Estimates, from a fitted model

Columns: ML-estimated static dielectric constant; ML-estimated shear modulus [gigapascals]
Ti3SnO8, 47.2 100
SmFeAlSbO7, 17.1 90
CaMg7Ir2O12, 11.9 66
Na2NiS2, 10.6 21
ordered Hf0.6Ti0.4SrO3, 55 100
AsO2F, 7.3 23
Si2O4N4S3, 4.48 12
RbInTe2.97Se0.03O8, 14.9 19
Ba2AsH3O5 (I-42d, no. 122), 9.1 19
Te0.6Se0.4O3, 10.4 46
Ti2V3Zn3H3O16, 12.9 38
Be0.5Mg0.5F2, 4.95 43
ZrNb2CuO8, 29.1 61
NaTaCo2O6, 19.1 90
NaTaS2O9, 11.7 25
Zn4Ta2O9 (P-3c1, no. 165), 14.8 58